# Output of a DFT surrogate for possibly hypothetical materials

Formula  Symmetry  Theory  Smallest principal Drude plasma energy ħω_p [eV]
Au4 La1 Sc2  Immm  ML-r2SCAN  2.85
Mo2Ru3Pt4Rh7  C222  ML-r2SCAN  4.10
Zn3IrAl3Si2  P-62m  ML-r2SCAN  4.83
As1 Se2 Te3  C2/m  ML-r2SCAN+rVV10  2.77
Cr7 Mo1  R3̄m  ML-r2SCAN  2.38
ordered YZn₂Ga₀.₅Al₁.₅  P4̄m2  ML-r2SCAN  4.16
Hf2 Ni1 Pt9  P4/mmm  ML-r2SCAN  2.81
Cu3 Pd2 Sc10 Si6 Tc3  Pmm2  ML-r2SCAN  1.16